Estimates for ideal, clean interfaces

| Formula | Functional | Remark | Ideal work of separation [J/m2] |
|---|---|---|---|
| Cmcm YSi(010) on Cmc21 Ag5SbS4(010) | ML-estimated r2SCAN+rVV10 | this method failed a lab check: work of separation | 2.07 |
| Pca21 PtGeSe(010) on Fm-3m NiO(100) | ML-estimated r2SCAN+rVV10 | - | 1 |
| P6/mmm LaCu2(0001) on Fm-3m Pt(110) | ML-estimated r2SCAN+rVV10 | - | 4.49 |
| C2/m Ga4GeO8(20-1) on Pnnm OsP2(010) | ML-estimated r2SCAN+rVV10 | - | 1.06 |
| Sr(111)/MoB2(01−12) (rhombohedral MoB2 type) | ML-estimated r2SCAN+rVV10 | this method has passed no lab check, and failed one on pairs that react | 2.42 |
| SrTiO3(110) with a SrTl(100) overlayer | ML-estimated r2SCAN+rVV10 | this method failed a lab check: work of separation | 1.24 |
| Nb2GaC(0001) with a Ti(10-11) overlayer | ML-estimated r2SCAN+rVV10 | - | 4.9 |
| Ta2O5(100) with a Mo5Si3(101) overlayer | ML-estimated r2SCAN+rVV10 | this method failed a lab check: work of separation | 1.81 |
| hexagonal ZnS(10-10) [4H polytype] with a CoSi2(111) overlayer | ML-estimated r2SCAN+rVV10 | this method failed a lab check: work of separation | 1.13 |
| Ta5Si3(101) with a LaB6(111) overlayer | ML-estimated r2SCAN+rVV10 | - | 3.03 |
| Pb(001) on V-ended V3Si(111) (A15 structure) | ML-estimated r2SCAN+rVV10 | this method has passed no lab check, and failed one on pairs that react | 2.27 |
| Fm-3m Au(110) on R-3 BiI3(01-12) | ML-estimated r2SCAN+rVV10 | this method failed a lab check: work of separation | 0.81 |
| W2B(211) with a HfB2(0001) overlayer | ML-estimated r2SCAN+rVV10 | - | 6.04 |
| Pm-3m HfRu(100) on Pmn21 AgCu2PS4(110) | ML-estimated r2SCAN+rVV10 | this method failed a lab check: work of separation | 2.86 |
| ZnF2(110) with a Ru5Si3(010) overlayer | ML-estimated r2SCAN+rVV10 | this method failed a lab check: work of separation | 1.05 |
| Ba3P14(010) with a RbDyS2(10-11) overlayer | ML-estimated r2SCAN+rVV10 | - | 0.55 |
| CaAg(111) with a NbSb2(001) overlayer | ML-estimated r2SCAN+rVV10 | - | 1.92 |
| MgF2(110) with a TaB(001) overlayer | ML-estimated r2SCAN+rVV10 | this method failed a lab check: work of separation | 0.86 |
| Ta(110) on Si-ended Mo5Si3(110) (W5Si3 structure) | ML-estimated r2SCAN+rVV10 | this method has passed no lab check, and failed one on pairs that react | 4.51 |
| Cu3Au(100) with a HoTl(111) overlayer | ML-estimated r2SCAN+rVV10 | - | 2.69 |
| I4/mmm Ba2HfS4(001) on Fm-3m K2Te(110) | ML-estimated r2SCAN+rVV10 | - | 0.33 |
| Al(001)/N-terminated Ta2N(11−21) (ε-Fe2N type) | ML-estimated r2SCAN+rVV10 | this method has passed no lab check, and failed one on pairs that react | 2.04 |
| Te(10-10) with an YSb(100) overlayer | ML-estimated r2SCAN+rVV10 | this method failed a lab check: work of separation | 0.57 |
| trigonal SiO2(01-11) with a VIr3(111) overlayer | ML-estimated r2SCAN+rVV10 | this method failed a lab check: work of separation | 2.01 |